# Values estimated by a neural network for possibly hypothetical materials

ML-r2SCAN+U predicts that CaLa3Al3CoO12 (#146) (at a temperature of 300 K) has a κ_lat without phonon-isotope scattering of 4.6 W m⁻¹ K⁻¹.
ML-r2SCAN+rVV10 predicts that InGa3N4(010) [wurtzite (11-20)] grown on KZnF3(100) (remark: this method failed a lab check) has an interfacial work of separation of 2.11 J/m2.
ML-r²SCAN gives glassy La2O3-Ta2O5-Bi2O3 (34 mol% Ta2O5 and 4 mol% Bi2O3, balance La2O3) (remark: a learned potential made the glass) an ε(0) of 23.1.
ML-r²SCAN gives AlBa on a-Al2O3, interfacial oxygen 7 nm⁻² (remark: a learned potential made the glass; this method failed a lab check) an eWF of 3.22 eV.